Machine-learning estimates, not calculations

ThNi<sub>2</sub> (0001) [P6/mmm] on GaAs (111)B [F-43m] was studied in estimated r2SCAN+rVV10 (remark: this method failed a lab check: work of separation), where its work of separation equals 3.08 J/m². Within estimated r2SCAN+rVV10, I4/mmm TiAl3(101) on P4/mmm FePt(101) is found to have a work of separation of 3.92 J/m². Within estimated r2SCAN+rVV10, Fm-3m NbN(100) on P-3m1 CaO2H2(0001) (remark: this method failed a lab check: work of separation) is found to have a work of separation of 0.69 J/m². Within estimated r2SCAN+rVV10, Ia-3 Dy2O3(110) on Fm-3m LiI(110) is found to have a work of separation of 0.69 J/m².